Estimated by a model fitted to DFT

{"compound": "polar orthorhombic HfO2", "system": "Mn replacing a Hf atom paired with interstitial N", "method": "estimated HSE06", "remark": "shallow levels aren't counted", "thermodynamic -2/-3 level above the valence band [eV]": 3.61}